compound; symmetry; case; functional; remark; result
MoNdO4Cl(201) slab; Pbam, no. 55; from the bulk band edges; ML-r2SCAN; 4f levels left out; conduction band minimum below the vacuum level 4.78 eV
orthorhombic Nb5B6(010)/cubic RbCl(100) contact; -; -; ML-r²SCAN+rVV10 with HSE06 band edges; this method failed a lab check; Schottky barrier height for holes 5.75 eV
InIr2Zr2Sb; I-42d, no. 122; -; ML-r2SCAN; -; gravimetric heat capacity at constant volume (298 K) 0.178 kJ/(kg K)
Ba5TeS4; I4/m, no. 87; -; ML-r²SCAN+rVV10 and r²SCAN; -; hole–LO-phonon Fröhlich coupling α_h 2.80